ML-r²SCAN predicts that the (11-20) surface of Nb6Ir7 in R-3m has a γ$_{surf}$ of 2.66 J/m^2. ML-r²SCAN gives the intermetallic Fe$_2$Co$_5$Al (001) surface in Pbam, no. 55 a γ$_{surf}$ of 2.41 J/m^2. ML-r²SCAN gives CaNiRh$_2$Ge$_2$ (calcium nickel rhodium germanide) in Imma, no. 74 a bulk elastic modulus of 144 GPa. ML-r²SCAN predicts that As1 K1 O6 Te1 in P312, no. 149 has a conduction-band effective mass of 0.57 m₀.